These calculated values have been blurred a little, so none is exact

With approximate HSE06, we obtain for a N-on-O substitution neighboring a Zr-on-Al substitution (NO–ZrAl) in α-Al2O3 [R-3c] (remark: N_O–Zr_Al(+4) may not be converged; the host may rearrange around N_O–Zr_Al(+4)) an association energy (> 0 is attractive) for (N_O-Zr_Al)[+4] from N_O[+3] + Zr_Al[+1] of -0.32 eV. Calculations on a Sr-on-Hf substitution neighboring a Ta-on-Hf substitution (SrHf–TaHf) in monoclinic ordered Hf0.5Zr0.5O2 [Pc] (ordered alloy) with approximate HSE06 (remark: Sr_Hf–Ta_Hf(-6) can rearrange into a lower defect; some electrons of Sr_Hf–Ta_Hf(-6) may be the host's own; Sr_Hf–Ta_Hf(-6) may not be converged; some electrons of Ta_Hf(-4) may be the host's own) yield an association energy (> 0 is attractive) for Fermi level at the conduction band minimum of -0.64 eV. With approximate HSE06, we obtain for N on B's site next to N on B's site in h-BN [P63/mmc] an association energy (> 0 is attractive) for (N_B-N_B)[0] from N_B[0] + N_B[0] of 0.37 eV. With approximate HSE06, we obtain for a Sr-on-Zr substitution neighboring an O vacancy defect (SrZr–VO) in monoclinic ZrO2 an association energy (> 0 is attractive) for (Sr_Zr-Vac_O)[0] from Sr_Zr[−2] + Vac_O[+2] of 1.79 eV. With approximate HSE06, we obtain for a Cl-on-Te substitution neighboring a H interstitial (Cl_Te–H_i) in cubic ZnTe [F-43m] (remark: the host may rearrange around Cl_Te(-1)) an association energy (> 0 is attractive) for Fermi level at the conduction band minimum of -0.02 eV. Calculations on a F-on-O substitution neighboring a Si-on-Sc substitution (FO–SiSc) in cubic Sc2O3 [Ia-3] with approximate HSE06 yield an association energy (> 0 is attractive) for neutral defects of 1.86 eV. With approximate HSE06, we obtain for a F-on-C substitution neighboring a Ti-on-Si substitution (FC–TiSi) in 4H-SiC [P63mc] an association energy (> 0 is attractive) for neutral defects of 1.48 eV. Calculations on N on Si's site next to interstitial O in diamond cubic Si [Fd-3m] with approximate HSE06 yield an association energy (> 0 is attractive) for neutral defects of 1.17 eV. With approximate HSE06, we obtain for Zr on Ga's site next to a vacancy of Ga in beta-Ga2O3 [C2/m] (remark: Zr_Ga–v_Ga can rearrange into a lower defect; v_Ga can rearrange into a lower defect) an association energy (> 0 is attractive) for (Zr_Ga-Vac_Ga)[0] from Zr_Ga[+1] + Vac_Ga[−1] of 0.26 eV. Calculations on a C-on-N substitution neighboring a N vacancy defect (CN–VN) in sinoite (Si2N2O) with approximate HSE06 (remark: C_N–v_N(0) can rearrange into a lower defect; C_N–v_N can rearrange into a lower defect; v_N can rearrange into a lower defect) yield an association energy (> 0 is attractive) for (C_N-Vac_N)[0] from C_N[−1] + Vac_N[+1] of 1.41 eV. Calculations on an Al-on-Hf substitution neighboring a F-on-O substitution (AlHf–FO) in orthorhombic HfO2 [Pca21] with approximate HSE06 (remark: the host may rearrange around Al_Hf–F_O(+2); the host may rearrange around Al_Hf(+1)) yield an association energy (> 0 is attractive) for (Al_Hf-F_O)[+2] from Al_Hf[+1] + F_O[+1] of -0.17 eV. Calculations on a Zr-on-Si substitution neighboring a Li interstitial (Zr_Si–Li_i) in quartz (SiO2) [P3221] with approximate HSE06 yield an association energy (> 0 is attractive) for (Zr_Si-Li_i)[+1] from Zr_Si[0] + Li_i[+1] of 0.09 eV.